Within ML-HSE06 hybrid DFT, Ge2As2O5 (No. 2) is found to have an electronic permittivity of 3.72. the Sr0.5Ca0.5Hf0.25Sn0.75O3–LaScO3 heterointerface on Sr0.5Pb0.5SnO3(001) was studied in an ML model of a dielectric-dependent hybrid + spin-orbit coupling (remark: this method failed a lab check), where its electron barrier from the first layer into the second equals 1.54 eV. Within ML-DFT (PBEsol), BaRhCuSb2(0 0 1) (No. 129) is found to have a work function of 3.36 eV. Within ML-r2SCAN meta-GGA, Y4Ag3Al (No. 25) is found to have a phonon-limited resistivity at 300 K of 67 μΩ cm.